Surrogate-model predictions

formula, case, functional, migration barrier [eV]
CdTe, "interstitial Ti (Tiᵢ) diffusion, doubly positive", estimated r2SCAN meta-GGA, 1